Estimated by a model fitted to DFT

Within estimated r2SCAN+rVV10, Pm-3m TmAu(111) on P41212 SiO2(101) (remark: this method failed a lab check: work of separation) is found to have an interfacial work of separation of 3.08 J/m^2.

Within estimated r2SCAN+rVV10, orthorhombic nickel germanide (001) on hexagonal Pt2Si3 (0001) is found to have an interfacial work of separation of 2.27 J/m^2.

Within estimated r2SCAN+rVV10, orthorhombic Sr3Sn2O7 (100) on orthorhombic barium titanate (010) is found to have an interfacial work of separation of 0.69 J/m^2.

Within estimated r2SCAN+rVV10, orthorhombic BaPd (010) on orthorhombic silver copper sulfide (010) (remark: this method failed a lab check: work of separation) is found to have an interfacial work of separation of 1.24 J/m^2.

α-Ti3SiC2 (0001) on tetragonal Hf2Ge (101) was studied in estimated r2SCAN+rVV10, where its interfacial work of separation equals 3.62 J/m^2.

Within estimated r2SCAN+rVV10, rhombohedral B13C2 (0001) on cubic TmAu (111) is found to have an interfacial work of separation of 3.22 J/m^2.

Within estimated r2SCAN+rVV10, Pm-3m RuAl(110) on Ia-3 La2O3(110) (remark: this method failed a lab check: work of separation) is found to have an interfacial work of separation of 1.33 J/m^2.

anti-ThCr2Si2-type Gd2BiO2 (101) on L12 NbRh3 (100) was studied in estimated r2SCAN+rVV10, where its interfacial work of separation equals 2.35 J/m^2.

tetragonal CsAuCl3 (001) on cubic lead telluride (100) was studied in estimated r2SCAN+rVV10, where its interfacial work of separation equals 0.17 J/m^2.

Within estimated r2SCAN+rVV10, Cmcm SrSn(001) on Pm-3m LaB6(111) is found to have an interfacial work of separation of 0.98 J/m^2.

Within estimated r2SCAN+rVV10, B2 PrMg (110) on orthorhombic lanthanum scandate (001) (remark: this method failed a lab check: work of separation) is found to have an interfacial work of separation of 1.78 J/m^2.

Within estimated r2SCAN+rVV10, hexagonal niobium disilicide (10-10) on tetragonal barium trisulfide (001) (remark: this method failed a lab check: work of separation) is found to have an interfacial work of separation of 2.36 J/m^2.

L12 NbIr3 (110) on C15 YPt2 (100) was studied in estimated r2SCAN+rVV10, where its interfacial work of separation equals 4.21 J/m^2.

tetragonal tantalum dioxide (100) on hexagonal LaCu2 (10-11) was studied in estimated r2SCAN+rVV10, where its interfacial work of separation equals 1.29 J/m^2.

Within estimated r2SCAN+rVV10, hafnium (0001)/B-terminated aluminium diboride-structured yttrium diboride (0001) (remark: this method has passed no lab check, and failed one on pairs that react) is found to have an interfacial work of separation of 7.56 J/m^2.

Within estimated r2SCAN+rVV10, L12 CuAu3 (111) on hexagonal zirconium (10-11) is found to have an interfacial work of separation of 3.69 J/m^2.

hcp lutetium (0001) on rhombohedral Ti8C5 (01-15) was studied in estimated r2SCAN+rVV10, where its interfacial work of separation equals 3.33 J/m^2.

Ibam SiS2(010) on F-43m ZnSe(110) was studied in estimated r2SCAN+rVV10, where its interfacial work of separation equals 0.2 J/m^2.

Ce(111) on HfN(001) (rock salt structure) was studied in estimated r2SCAN+rVV10 (remark: this method has passed no lab check, and failed one on pairs that react), where its interfacial work of separation equals 2.63 J/m^2.

R-3m MoB2(10-14) on Fd-3m MgIn2S4(100) was studied in estimated r2SCAN+rVV10 (remark: this method failed a lab check: work of separation), where its interfacial work of separation equals 1.62 J/m^2.

titanium aluminide (101)/molybdenum disilicide-structured tungsten disilicide (110) was studied in estimated r2SCAN+rVV10 (remark: this method has passed no lab check, and failed one on pairs that react), where its interfacial work of separation equals 3.71 J/m^2.

R-3m RbDyO2(10-11) on P-4m2 AlGaAs2(112) [zincblende (110)] was studied in estimated r2SCAN+rVV10, where its interfacial work of separation equals 0.97 J/m^2.

AlB2-type yttrium disilicide (10-10) on orthorhombic TlAgTe (100) was studied in estimated r2SCAN+rVV10 (remark: this method failed a lab check: work of separation), where its interfacial work of separation equals 0.63 J/m^2.

Within estimated r2SCAN+rVV10, oP10-CrB4 (001) on orthorhombic neodymium gallate (110) (remark: this method failed a lab check: work of separation) is found to have an interfacial work of separation of 1.97 J/m^2.